Machine-learning estimates for real and hypothetical materials (not first-principles results).

ML-r²SCAN+rVV10 gives a (101) slab of tetragonal AgSrNaGeS4 [I-4] an ionization potential of 4.22 eV. ML-r²SCAN+rVV10 predicts that a (100) slab of tetragonal radium thallium telluride RaTl2Te4 [I422] has an ionization potential of 5.34 eV. ML-r2SCAN meta-GGA predicts that a (10-14) slab of rhombohedral cesium lanthanum selenide CsLaSe2 [R-3m] has an ionization potential of 4.57 eV. ML-r2SCAN meta-GGA gives a (010) slab of monoclinic strontium gallium titanium nitride SrGaTiN3 [Cc] an ionization potential of 3.97 eV. ML-r²SCAN+rVV10 predicts that a (301) slab of tetragonal cesium rubidium magnesium chloride CsRb2Mg2Cl7 [I4/mmm] has an ionization potential of 6.73 eV. ML-r²SCAN+rVV10 predicts that a (102) slab of tetragonal lanthanum gold selenide La5AuSe8 [I-4] has an ionization potential of 4.98 eV. ML-r²SCAN+rVV10 predicts that a (011) slab of triclinic La2Te4SO14 [P-1] has an ionization potential of 6.63 eV. ML-r²SCAN+rVV10 predicts that the (11-24) surface of K3Ba3F16 [P63/mmc] has an ionization potential of 7.83 eV. ML-r²SCAN+rVV10 gives a (110) slab of tetragonal InCuSi2As4 [I-4] an ionization potential of 5.14 eV. ML-r2SCAN meta-GGA gives a (10-10) slab of trigonal Hf3SiO8 [P3221] an ionization potential of 7.52 eV. ML-r2SCAN meta-GGA predicts that a (110) slab of orthorhombic K3AuSn4 intermetallic [Pmmn] has an ionization potential of 2.53 eV. ML-r2SCAN meta-GGA gives a (101) slab of orthorhombic lead zinc oxide PbZn2O4 [Imma] an ionization potential of 5.52 eV. ML-r2SCAN meta-GGA predicts that the (010) surface of K2Mg11As6P2 [P1] has an ionization potential of 3.81 eV. ML-r2SCAN meta-GGA predicts that the (010) surface of Ti2Ge3O10 [Cmm2] has an ionization potential of 7.89 eV. ML-r²SCAN+rVV10 predicts that a (0001) slab of trigonal Be2Sr4As2S3 [P-3m1] has an ionization potential of 4.89 eV. ML-r2SCAN meta-GGA predicts that a (010) slab of triclinic lithium indium rhodium fluoride Li8InRh3F20 [P-1] has an ionization potential of 6.11 eV. ML-r²SCAN+rVV10 gives a (101) slab of tetragonal thallium zinc tin telluride Tl2ZnSnTe4 [I-42m] an ionization potential of 4.88 eV. ML-r2SCAN meta-GGA gives a (101) slab of tetragonal zinc gallium tin arsenide ZnGaSnAs3 [I-42d] an ionization potential of 5.01 eV. ML-r2SCAN meta-GGA gives a (331) slab of cubic He2CaZrF6 [Fm-3m] an ionization potential of 9.01 eV. ML-r²SCAN+rVV10 gives a (20-1) slab of monoclinic lead tin selenide Pb5SnSe6 [C2/m] an ionization potential of 4.40 eV. ML-r²SCAN+rVV10 predicts that a (0001) slab of trigonal nickel antimonate [P-31m] has an ionization potential of 7.22 eV. ML-r2SCAN meta-GGA predicts that the (100) surface of In24Si5CO48 [P2/m] has an ionization potential of 6.60 eV. ML-r2SCAN meta-GGA gives a (10-14) slab of rhombohedral barium samarium indium sulfide Ba3SmInS6 [R-3c] (remark: 4f levels left out) an ionization potential of 4.68 eV. ML-r2SCAN meta-GGA gives a (1-11) slab of triclinic lanthanum iron vanadium oxide La8Fe7VO24 [P-1] an ionization potential of 4.09 eV.